Values estimated by a neural network for materials that may not exist (not first-principles results).

We ran ML-r²SCAN on a (112) slab of YbNi2Pb2 in I4/mmm and found that its surface energy is 0.72 J/m2.